Surrogate-model predictions for possibly hypothetical materials.

compound	theory	valence offset (film less substrate) [eV]
PtF4(010) [Fdd2]/YTaO4(010) [P2/c] heterojunction	ML-r²SCAN+rVV10 with HSE06 band edges	-0.53
SrAl4O7(100) [C2/c]/Xe(110) [Fm-3m] heterojunction, fit 2	ML-r²SCAN+rVV10 with HSE06 band edges	1.40
Ba2NF(10-14) [R-3m]/C(100) [Fd-3m] heterojunction	ML-r²SCAN+rVV10 with HSE06 band edges	0.87
MgF2(110) [P4_2/mnm]/MoSe2(0001) [P6_3/mmc] heterojunction	ML-r²SCAN+rVV10 with HSE06 band edges	-6.06
Cu2MgSiS4(010) [Pmn2_1]/CaPtF6(11-20) [R-3] heterojunction	ML-r²SCAN+rVV10 with HSE06 band edges	2.98
LiI(100) [Fm-3m]/YF3(010) [Pnma] heterojunction	ML-r²SCAN+rVV10 with HSE06 band edges	5.01
BeS(110) [F-43m]/Cu3AsS4(110) [Pmn2_1] heterojunction	ML-r²SCAN+rVV10 with HSE06 band edges	-1.46
HfZrO4(001) [P-1] [baddeleyite (001)]/ZnGeP2(110) [I-42d] heterojunction	ML-r²SCAN+rVV10 with HSE06 band edges	-3.06